SrTiTeO6 [P312], I on O's site by ML-r2SCAN with HSE06 band edges (remark: further charges may be stable) => trap level Et − Ev (−/0) 3.52 eV
SrVO3 on top of Ge(110) by ML-r2SCAN => areal energy density of the interface -0.07 J m-2
La3HfPt3 [Imm2] by ML-r2SCAN => E_f -1.05 eV/atom
Cu2PdTe3 [P63/mmc] by ML-r2SCAN => shear modulus 15.0 GPa
CaNdNi6 [P3m1], (0001) facet by ML-r2SCAN => work function Φ 2.71 eV
Na2CuSeBr2 [Imm2], (100) facet by ML-r2SCAN => γ_surf 0.19 J m-2
LaYFeAl [P4mm] by ML-r2SCAN => E_f -0.09 eV/atom
NiPd7Cu4 [P-1], neutral Cu vacancy, Cu-rich by ML-r2SCAN => formation energy E_f 1.17 eV
SrMg2Cu4Si4 [Imma] by ML-r2SCAN => shear modulus 61 GPa
HfTl3ZnSNO2 [R3m] by ML-r2SCAN => shear modulus 19.7 GPa
CuAl(BO3)F2 [P63/m] by ML-r2SCAN => static dielectric constant 6.47
Cs8Ga5H15 [Fd-3] by ML-r2SCAN => shear modulus 6.8 GPa
Ni2W2SiO10 [Amm2] by ML-r2SCAN+U => electron effective mass 1.59 mₑ
TaNb7Pt36Rh4 [Imm2] by ML-r2SCAN => ωp 2.67 eV
Zr5P2 [R-3c] by ML-r2SCAN+rVV10 => ωp 2.10 eV
Cu2MgSiS4 [I-42m] by an ML model of an optimally tuned hybrid with spin-orbit coupling => predicted Eg 3.39 eV